# Approximate values from a learned model for materials that may not exist (not simulated directly)

When NbAu2 on SiGe(110) is calculated with ML-r2SCAN with HSE06 band edges (remark: this method failed a lab check), the ΦBn is 0.7 eV.

When the GaAs (110)–NbNi₃ interface is calculated with ML-r2SCAN with HSE06 band edges (remark: this method failed a lab check), the ΦBn is 0.6 eV.

We ran ML-r2SCAN with HSE06 band edges on WIr3 on Si(110) (remark: this method failed a lab check) and found that its ΦBn is 0.6 eV.

When the 4H-SiC (0001̄)–Ni₅Ga₃ interface is calculated with ML-r2SCAN with HSE06 band edges (remark: this method failed a lab check), the ΦBn is 1.2 eV.

We ran ML-r2SCAN with HSE06 band edges on the 4H-SiC (0001)–HfAl₃ interface (remark: this method failed a lab check) and found that its ΦBn is 1.2 eV.

When the Cd₂SeTe (001)–NbSn₂ interface is calculated with ML-r2SCAN with HSE06 band edges (remark: this method failed a lab check), the ΦBn is 0.1 eV.

When the AlN (0001)–V₅Si₃ interface is calculated with ML-r2SCAN with HSE06 band edges (remark: this method failed a lab check), the ΦBn is 2.4 eV.

When the 6H-SiC (0001̄)–Li interface is calculated with ML-r2SCAN with HSE06 band edges (remark: this method failed a lab check), the ΦBn is 2.1 eV.

When the GaAs (001)–YRh₅ interface is calculated with ML-r2SCAN with HSE06 band edges (remark: this method failed a lab check), the ΦBn is 0.6 eV.

We ran ML-r2SCAN with HSE06 band edges on the 6H-SiC (0001̄)–MgIr₂ interface (remark: this method failed a lab check) and found that its ΦBn is 0.8 eV.

When the β-Ga₂O₃ (001)–YRh₅ interface is calculated with ML-r2SCAN with HSE06 band edges (remark: this method failed a lab check), the ΦBn is 0.3 eV.

We ran ML-r2SCAN with HSE06 band edges on AuSb2 on Ge(001) (remark: this method failed a lab check) and found that its ΦBn is 0.6 eV.